- 1L-TiS3/TaSe2 interface: ML-r2SCAN+rVV10 with HSE06 band edges (remark: this method failed a lab check) electron barrier 0.79 eV